Rough figures, taken from calculations and perturbed at random

monoclinic HfO2, La-on-Hf substitution paired with a W-on-Hf substitution by approximate hybrid DFT (HSE06) (remark: some electrons of La_Hf–W_Hf(-4) may be the host's own) => (2-/4-) transition level above the valence band 6.03 eV
α-GaN, Mn-on-Ga substitution paired with the F interstitial by approximate hybrid DFT (HSE06) (remark: Mn_Ga–F_i can rearrange into a lower defect; F_i can rearrange into a lower defect) => E_bind (positive means attraction) for Mn_Ga (q = -1) + F_i (q = -1) -> (Mn_Ga-F_i) (q = -2) -0.09 eV
diamond cubic Si in Fd-3m, In on Si's site next to Sn on Si's site by approximate hybrid DFT (HSE06) => (0/-) acceptor level below the conduction band 1.06 eV
4H-SiC in P63mc, B on C's site next to S on C's site by approximate hybrid DFT (HSE06) => (0/-) acceptor level above the valence band 3.06 eV
wurtzite AlN in P6_3mc, C-on-N substitution paired with the N vacancy by approximate hybrid DFT (HSE06) => E_bind (positive means attraction) for C_N (q = -1) + V_N (q = -1) -> (C_N-V_N) (q = -2) -0.33 eV
monoclinic Ga2O3, Si-on-Ga substitution paired with a Sn-on-Ga substitution by approximate hybrid DFT (HSE06) (remark: at or just beyond a band edge in HSE06) => (2+/0) transition level above the valence band 4.58 eV
rutile TiO2 in P4_2/mnm, Ga-on-Ti substitution paired with the O vacancy by approximate hybrid DFT (HSE06) (remark: sensitive to the host's soft mode) => E_bind (positive means attraction) for Ga_Ti (q = -1) + V_O (q = +2) -> (Ga_Ti-V_O) (q = +1) 0.64 eV
Ru in P63/mmc, Mn migration by the vacancy mechanism, hcp, on Ru's site, paired with a vacancy of Ru by approximate DFT (r2SCAN) => 3D migration barrier 1.37 eV